Properties predicted by machine learning for real and hypothetical materials (not calculations):

ML-r²SCAN+U and HSE06 run on TaMn2FeO6 (R3) finished: wavenumber of the most intense infrared band = 372 cm^-1